TaSb₃O₈ (space group Pc) | ML-HSE06 | predicted energy band gap: 3.49 eV
KLiO₂ (potassium lithium oxide) (space group Cmme) | ML-G0W0 with spin-orbit coupling | predicted energy band gap: 6.38 eV
C16H19CrS2 (space group P-1) | ML-HSE06 | predicted energy band gap: 2.85 eV
Be₃PdTe₄ (beryllium palladium telluride) (space group P4̄m2) | ML-G0W0 with spin-orbit coupling | predicted energy band gap: 1.29 eV
ScCl₃F (space group P2₁/c) | ML-HSE06 | predicted energy band gap: 3.81 eV
SrBeO₄ (space group C2) | ML-HSE06 | predicted energy band gap: 5.32 eV
HfSc₃Fe₈ intermetallic (space group R3m) | ML-HSE06 | predicted energy band gap: 0.00 eV
LuNi2CuZn2 (space group Cmmm) | ML-HSE06 | predicted energy band gap: 0.00 eV
MnAg₂GeS₄ (space group I4̄) | ML-HSE06 | predicted energy band gap: 2.29 eV
SbF₃ (Swarts reagent) (space group Fd3̄m) | ML-HSE06 | predicted energy band gap: 5.88 eV
Ba₇Mg intermetallic (space group Fm3̄m) | ML-HSE06 | predicted energy band gap: 0.00 eV
K₂GdF₆ (potassium gadolinium fluoride) (space group P6̄2m) | ML-HSE06 | predicted energy band gap: 0.00 eV
Ag2NO3 (space group P21/m) | ML-HSE06 | predicted energy band gap: 2.22 eV
Sm₃Rh₂Ge₃ (samarium rhodium germanide) (space group Cmcm) | ML-HSE06 (remark: 4f levels left out) | predicted energy band gap: 0.00 eV
KCu₂TaS₄ (potassium copper tantalum sulfide) (space group P2₁/c) | an ML model of an optimally tuned hybrid with spin-orbit coupling | predicted energy band gap: 3.54 eV
Cd₃Zn₁₁Te₁₄ (cadmium zinc telluride) (space group P4̄m2) | ML-HSE06 | predicted energy band gap: 1.96 eV
K₃AuO₂ (potassium gold oxide) (space group Pmn2₁) | ML-evGW0 | predicted energy band gap: 4.37 eV
InBr₃O₉ (space group R3̄) | ML-HSE06 | predicted energy band gap: 5.29 eV
CdNb₂O₁₁V₂ (space group C2/c) | ML-HSE06 | predicted energy band gap: 3.76 eV
TlNb₃Na₂Rb₃S₁₅ (space group P1̄) | ML-HSE06 | predicted energy band gap: 1.89 eV
Al₂CuLi₃O₄F₂ (space group P1) | ML-HSE06 | predicted energy band gap: 3.65 eV
Mg₁₀VO₁₂ (magnesium vanadium oxide) (space group C2) | ML-HSE06 | predicted energy band gap: 2.95 eV
In₁₀Mg₁₃Ca₄Sb₂Se₃₇ (space group P4̄) | ML-HSE06 | predicted energy band gap: 1.34 eV
K₂LuIrO₆ (potassium lutetium iridium oxide) (space group Fm3̄m) | ML-HSE06 | predicted energy band gap: 0.00 eV
Sr₂MnPdO₆ (strontium manganese palladium oxide) (space group I4/m) | ML-HSE06 | predicted energy band gap: 0.51 eV
Ge₂₇H₂₆O₅Te (space group P1) | ML-HSE06 | predicted energy band gap: 2.25 eV
Sr₁₀Sn₁₀Bi₃Sb₂ (strontium tin bismuth antimonide) (space group C2) | ML-HSE06 | predicted energy band gap: 0.00 eV
BaLaCuO2(BO3) (space group P4bm) | ML-HSE06 | predicted energy band gap: 2.73 eV
Ag₃Ga₂LaP₂S₁₁ (space group C2/c) | ML-HSE06+D3 | predicted energy band gap: 3.08 eV
BeMg₃Te₄As₃P (space group R3̄) | ML-HSE06 | predicted energy band gap: 1.86 eV
Ti₃₀H₃₀Dy₂N₂O₁₆ (space group P1̄) | ML-HSE06 (remark: 4f levels left out) | predicted energy band gap: 0.00 eV
AsN₅S₃F₂ (space group R3m) | ML-HSE06 | predicted energy band gap: 3.49 eV